Values estimated by a neural network for known or invented materials (not simulated directly):

1. Ni2AsS2(0001) surface (No. 151): an ML model of the study of adsorption in HSE06 (starting from r2SCAN's structures) DFT-HSE06 adsorption energy of atomic hydrogen -0.11 eV
2. Ni4P3SeS4 (No. 12): ML-r2SCAN meta-GGA plasma frequency 2.16 eV
3. InP0.5625As0.4375/GaAs interface grown on InP(110): ML-HSE06 + SOC (remark: this method failed a lab check) CBO (GaAs − InAs0.4375P0.5625) -0.11 eV
4. Zr3Rh2Si3 (No. 65): ML-r2SCAN meta-GGA predicted electronic band gap 0.00 eV
5. Sc5HfSb6 (No. 12): ML-r2SCAN meta-GGA K0 76 GPa
6. Sc2Pd5Bi3(11-1) surface (No. 6): ML-r2SCAN+rVV10 E_surf 1.05 J/m²
7. GaRhO3 (No. 148), Rh-site vanadium: ML-PBE0 (remark: further charges may be stable) (+/0) level relative to the valence band maximum 1.33 eV
8. P6_3/mmc Nd(0001) on Fm-3m TbN(100): ML-r2SCAN+rVV10 with HSE06 band edges (remark: this method failed a lab check; 4f levels left out) Schottky barrier to the conduction band -0.34 eV
9. glassy (Ta2O5)0.397(Al2O3)0.256(SiO2)0.347: ML-r2SCAN meta-GGA (remark: a learned potential made the glass) formation energy per atom (ΔEf) -2.98 eV per atom
10. Si5O9Te (No. 4), calculated at 300 K: ML-r2SCAN meta-GGA lattice thermal conductivity without isotope scattering 2.45 W/(m·K)
11. V2MoZn (No. 123): ML-r2SCAN meta-GGA shear modulus G 82 GPa
12. BL V2S: ML-r2SCAN+rVV10 (remark: this method failed a lab check) W_sep 0.518 J/m²